Learned estimates of DFT results for materials that may not exist (not first-principles results).

When Ga3Zn4MgSr2 (P-4m2) is calculated with ML-r2SCAN, the absorption of a small sphere in water (400 to 700 nm) is 16.6 μm²/μm³.

When SnCdGeSb2 (Imma) is calculated with ML-r2SCAN, the absorption of a small sphere in water (400 to 700 nm) is 9.7 μm²/μm³.

When Ga3Ti2Rh2 (C2/m) is calculated with ML-r2SCAN, the absorption of a small sphere in water (400 to 700 nm) is 12.5 μm²/μm³.

When Pt3NiY2Ge4 (P-4m2) is calculated with ML-r2SCAN, the absorption of a small sphere in water (400 to 700 nm) is 20.7 μm²/μm³.

We ran ML-r2SCAN on HfNbZn4 (F-43m) and found that its absorption of a small sphere in water (400 to 700 nm) is 15.2 μm²/μm³.

When Ga2Ru3Cr (P-3m1) is calculated with ML-r2SCAN, the absorption of a small sphere in water (400 to 700 nm) is 9.7 μm²/μm³.

We ran ML-r2SCAN on LaY2Ni9 (R-3m) and found that its absorption of a small sphere in water (400 to 700 nm) is 15.3 μm²/μm³.

When SnPdSb2 (Cmmm) is calculated with ML-r²SCAN+rVV10, the absorption of a small sphere in water (400 to 700 nm) is 12.1 μm²/μm³.

When AgPtY (P4/nmm) is calculated with ML-r2SCAN, the absorption of a small sphere in water (400 to 700 nm) is 19.9 μm²/μm³.

We ran ML-r2SCAN on Ru2ZrLu (Fm-3m) and found that its absorption of a small sphere in water (400 to 700 nm) is 12.9 μm²/μm³.

When SrTe2Ag (R-3m) is calculated with ML-r2SCAN, the absorption of a small sphere in water (400 to 700 nm) is 11.4 μm²/μm³.

We ran ML-r²SCAN+rVV10 on ScHgTe2 (R-3m) and found that its absorption of a small sphere in water (400 to 700 nm) is 11.5 μm²/μm³.

We ran ML-r2SCAN on AlIn3Y4Ba2 (P-4m2) and found that its absorption of a small sphere in water (400 to 700 nm) is 21.0 μm²/μm³.

When PdScY (P-62m) is calculated with ML-r2SCAN, the absorption of a small sphere in water (400 to 700 nm) is 21.3 μm²/μm³.

We ran ML-r2SCAN on Zn2Ag6Pd (Immm) and found that its absorption of a small sphere in water (400 to 700 nm) is 30.6 μm²/μm³.

We ran ML-r2SCAN on Ni8In2Ir (C2/c) and found that its absorption of a small sphere in water (400 to 700 nm) is 17.7 μm²/μm³.